Output of a DFT surrogate for possibly hypothetical materials:

## gallium phosphide/AlGaAs (Al content 62.5%) (substrate: GaAs(001))
ML-HSE06 with spin–orbit coupling results
remark: this method failed a lab check
barrier height for electrons going from GaP to Al0.625Ga0.375As: 0.28 eV

## Mg3SbP (space group C2/m), P on the Sb site
ML-r2SCAN+rVV10 with HSE06 band edges results
remark: further charges may be stable
transition level ε(+/0) measured from the VBM: 0.01 eV